Output of a DFT surrogate for known or invented materials (not calculations):

With ML-r2SCAN meta-GGA, we obtain for AlYTeO6(0001) (space group P-31c, No. 163) an adsorption energy E_ads of H at the r2SCAN level of 0.13 eV.
Calculations on Na3Ca4CrRe2TcO18 (space group P2) with ML-r2SCAN meta-GGA yield a heat of formation of -2.35 eV atom⁻¹.
With ML-r2SCAN+rVV10 with HSE06 band edges, we obtain for P-3m1 SrMg2As2(10-11) deposited on Cmc2_1 K2S3(100), fit 4 a hole barrier from SrMg2As2 into K2S3 of 1.27 eV.
With ML-r2SCAN meta-GGA, we obtain for Cs3BiO (space group P1) a heat of formation of -0.96 eV atom⁻¹.